Machine-learning estimates, not calculations

Formula, Functional, Remark, Work of separation [J/m2]
hexagonal Nd(0001)/orthorhombic Hf3AlN(010) stack, ML-r²SCAN+rVV10, -, 2.77
tetragonal Ti5Te4(110)/cubic TiIr3(100) stack, ML-r²SCAN+rVV10, -, 2.68
orthorhombic MgB7(001)/orthorhombic AlInN2(100) [wurtzite (11-20)] stack, ML-r²SCAN+rVV10, -, 3.2
cubic HoTe(100)/orthorhombic V2C(110) stack, ML-r²SCAN+rVV10, -, 2.51
Ag(111) on Sb2O3(100) (valentinite structure), ML-r²SCAN+rVV10, this method failed a lab check: a work of adhesion's change between two substrates, 0.34
monoclinic In6S7(100)/rhombohedral SnSb2Te4(0001) stack, ML-r²SCAN+rVV10, -, 0.34
cubic Cs2PbCl6(111)/ε-GaSe(0001) stack, ML-r²SCAN+rVV10, -, 0.24
cubic Ca(100)/cubic Na2S(111) stack, ML-r²SCAN+rVV10, this method failed a lab check: work of separation, 0.43
Ba(110) on NiSi(111) (MnP structure), ML-r²SCAN+rVV10, "this method has passed no lab check, and failed one on pairs that react", 2.11
hexagonal Cr2AlC(10-10)/hexagonal Y5Ge3(10-10) stack, ML-r²SCAN+rVV10, -, 2.09
CuAu(101) on Ca-terminated CaTiO3(010) (orthorhombic perovskite structure), ML-r²SCAN+rVV10, this method failed a lab check: a work of adhesion's change between two substrates, 0.91
MAX-phase Zr2InN(10-10)/cubic Rb2O(110) stack, ML-r²SCAN+rVV10, this method failed a lab check: work of separation, 0.51
trigonal Sc2C(10-10)/Fe2P-type Pd2Si(11-21) stack, ML-r²SCAN+rVV10, -, 2.91
orthorhombic ZrSi(001)/fluorite-type DyH2(111) stack, ML-r²SCAN+rVV10, -, 1.78
La(001) on IrO2(101) (rutile structure), ML-r²SCAN+rVV10, "this method has passed no lab check, and failed one on pairs that react", 4.96
rhombohedral Ni3Se2(01-12)/monoclinic MgWO4(110) stack, ML-r²SCAN+rVV10, this method failed a lab check: work of separation, 0.66
Fm-3m Pb(111) on Fm-3m Pt(111), ML-r²SCAN+rVV10, -, 2.95
tetragonal W2B(101)/CsCl-type TbMg(110) stack, ML-r²SCAN+rVV10, -, 3.36
hexagonal BaAg5(0001)/α-Ti2Se(010) stack, ML-r²SCAN+rVV10, -, 1.94
cubic LaNi2(110)/B2 HoHg(110) stack, ML-r²SCAN+rVV10, -, 2.58
trigonal Ag2F(01-11)/cubic Rb2TeCl6(110) stack, ML-r²SCAN+rVV10, this method failed a lab check: work of separation, 0.35
P6422 TaSi2(10-11) on I4/mcm Ir3Si(001), ML-r²SCAN+rVV10, -, 4.95
I41/amd Sn(101) on P6/mmm LaGa2(10-11), ML-r²SCAN+rVV10, -, 1.6
orthorhombic Fe3Al2Si4(010)/cubic YN(100) stack, ML-r²SCAN+rVV10, this method failed a lab check: work of separation, 2.66